A fitted model's guesses for real and hypothetical materials (not calculations)

When the SrHf0.75Sn0.25O3/PbSnO3 interface grown on K0.5Ag0.5TaO3(001) is calculated with an ML model of a dielectric-dependent hybrid+SOC (remark: this method failed a lab check), the CBO (PbSnO3 − SrHf0.75Sn0.25O3) is -2.54 eV. We ran an ML model of a dielectric-dependent hybrid+SOC on the Sr0.5Pb0.5Sn0.75Ti0.25O3/NaSbO3 interface grown on PrScO3(001) (remark: this method failed a lab check) and found that its CBO (NaSbO3 − Sr0.5Pb0.5Sn0.75Ti0.25O3) is -2.35 eV.